Neural-network predictions for real and hypothetical materials

Formula; Method; Remark; Valence-band edge of the first layer above that of the second layer [eV]
junction between InP and GaAs1−xSbx (x = 0.6875) on In0.375Ga0.625As(001); ML-HSE06+SOC; this method failed a lab check; -1.04
In0.375Ga0.625As/In0.375Al0.5625Ga0.0625As on InP(001); ML-HSE06+SOC; this method failed a lab check; 0.31
junction between InxGa1−xP (x = 0.625) and AlN on GaAs(001); ML-HSE06+SOC; this method failed a lab check; 1.31
junction between AlP1−xSbx (x = 0.25) and ZnxMg1−xSe (x = 0.5625) on InP(110); ML-HSE06+SOC; this method failed a lab check; 1.23